Surrogate-model predictions

A Mg dopant on a Ga site neighboring Fe in an interstitial position in wurtzite gallium mononitride (P6_3mc, No. 186) was studied in ML-predicted HSE06, where its E_bind ((Mg_Ga–Fe_i)²⁺ from Mg_Ga⁻ + Fe_i³⁺, positive means attraction) equals 2 eV.
Within estimated HSE06, N interstitial migration in polar orthorhombic hafnium(IV) oxide (charge state -3) is found to have a migration barrier of 1.3 eV.
A Sb dopant on a Ga site neighboring an O monovacancy in β-gallium sesquioxide (C2/m, No. 12) was studied in ML-estimated HSE06, where its E_bind ((Sb_Ga–V_O)²⁺ from Sb_Ga²⁺ + V_O⁰, positive means attraction) equals 1 eV.
Within estimated HSE06, Ge on La's site next to Sn on La's site in hexagonal La2O3 (P-3m1) is found to have an E_bind ((Ge_La–Sn_La)²⁺ from Ge_La⁺ + Sn_La⁺, positive means attraction) of 0.32 eV.
Within ML-estimated HSE06, an Y dopant on a Si site neighboring an Y dopant on a Si site in alpha-quartz silicon(IV) oxide (P3_221, No. 154) is found to have an E_bind ((Y_Si–Y_Si)²⁻ from Y_Si⁻ + Y_Si⁻, positive means attraction) of -0.83 eV.
Within ML-HSE06, a Ge dopant on an Y site neighboring a Mn dopant on an Y site in cubic yttrium sesquioxide (Ia-3, No. 206) is found to have an E_bind (Fermi level in the middle of the gap, positive means attraction) of 0.58 eV.
Within ML-predicted HSE06, a K substitutional neighboring a Sb substitutional in diamond-cubic germanium (Fd-3m, No. 227) is found to have an E_bind (Fermi level in the middle of the gap, positive means attraction) of 0.75 eV.
Within ML-predicted HSE06, Ti on Zr's site next to Zn on Hf's site in HfZrO4 (Pc) (an ordered alloy) (remark: shallow levels aren't counted) is found to have an ε(3-/4-) − Ev of 5.45 eV.
C in an interstitial position neighboring Ni in an interstitial position in elemental silicon-I was studied in ML-HSE06 (remark: shallow levels aren't counted), where its ε(0/-) − Ev equals 0.98 eV.
I on N's site next to Li on Si's site in beta-Si3N4 (P63/m) was studied in estimated HSE06 (remark: shallow levels aren't counted), where its ε(2-/3-) − Ev equals 4.95 eV.
A Mg dopant on a Zr site neighboring an Y dopant on a Zr site in monoclinic zirconium(IV) oxide was studied in ML-HSE06, where its E_bind ((Mg_Zr–Y_Zr)⁰ from Mg_Zr⁺ + Y_Zr⁻, positive means attraction) equals 0.76 eV.
Diffusion of the F_O-V_O complex in rutile titanium(IV) oxide (charge state +3) was studied in ML-estimated r2SCAN, where its migration barrier equals 1.02 eV.
Within ML-predicted HSE06, a Li dopant on an Al site neighboring Co in an interstitial position in w-aluminium nitride is found to have an E_bind (neutral pair from neutral constituents, positive means attraction) of 6.44 eV.
Within surrogate HSE06, N interstitial migration in 4H-carborundum (charge state +2) is found to have a migration barrier of 2.34 eV.
Within ML-predicted HSE06, a Ge dopant on a Ga site neighboring an As monovacancy in zinc-blende gallium monoarsenide is found to have an E_bind ((Ge_Ga–V_As)⁻ from Ge_Ga⁺ + V_As⁻ + e⁻, positive means attraction) of 0.97 eV.
Within estimated HSE06, F on As's site next to interstitial H in zinc-blende AlAs (F-43m) is found to have an E_bind ((F_As–H_i)⁰ from F_As⁺ + H_i⁻, positive means attraction) of 1.69 eV.